tetragonal Sn5ScPb4 in No. 139 was studied in ML-r2SCAN+rVV10, where its resistivity times mean free path along best axis equals 12.2 ×10⁻¹⁶ Ω m².
tetragonal BiGa3Rh4Sr2 in No. 115 was studied in ML-DFT-r2SCAN, where its resistivity times mean free path along best axis equals 16.0 ×10⁻¹⁶ Ω m².
orthorhombic Ru4Sn6CuZr3 in No. 25 was studied in ML-DFT-r2SCAN, where its resistivity times mean free path along best axis equals 18.7 ×10⁻¹⁶ Ω m².
Within ML-DFT-r2SCAN, triclinic GaAlSc4Hf2 in No. 2 is found to have a resistivity times mean free path along best axis of 19.3 ×10⁻¹⁶ Ω m².
Within ML-DFT-r2SCAN, LaPtP in I-42m is found to have a resistivity times mean free path along best axis of 36.1 ×10⁻¹⁶ Ω m².
Within ML-DFT-r2SCAN, tetragonal In6ZnY in No. 123 is found to have a resistivity times mean free path along best axis of 12.3 ×10⁻¹⁶ Ω m².
Within ML-DFT-r2SCAN, Fe6GaB2 in Cmmm is found to have a resistivity times mean free path along best axis of 13.1 ×10⁻¹⁶ Ω m².
Within ML-DFT-r2SCAN, orthorhombic FeMn3V4 in No. 47 is found to have a resistivity times mean free path along best axis of 11.4 ×10⁻¹⁶ Ω m².